(101̄0)-oriented GaAs surface (P6₃mc, hexagonal)
functional: ML-r2SCAN+rVV10
ionization potential: 5.1 eV

Y₄N₃ (Pm3̄m, cubic), V_{Y}⁰ center, yttrium-rich environment
functional: ML-DFT-r2SCAN
formation energy: 2.0 eV

Cu₂PdSiS₄ (Fmmm, orthorhombic)
functional: ML-DFT-r2SCAN
bulk modulus: 77 GPa

(001)-oriented LaGdO₃ surface (Pnma, orthorhombic), from the bulk band edges
functional: ML-DFT-HSE06
ionization potential: 5.9 eV

Te₂SO₇ (Pmn2₁, orthorhombic)
functional: ML-DFT-r2SCAN
electronic permittivity: 3.8

CdZnF₄ (C2/c, monoclinic)
functional: ML-DFT-r2SCAN
estimated band gap: 3.8 eV

amorphous Y₀.₄₂Al₀.₃₃Si₀.₂₁Ti₀.₀₄O₁.₆₂₅
functional: ML-DFT-r2SCAN
remark: a learned potential made the glass
formation energy: -3.4 eV/atom

In (I4/mmm), dilute Si solute
functional: ML-DFT-r2SCAN
heat of solution from its element: 1.2 eV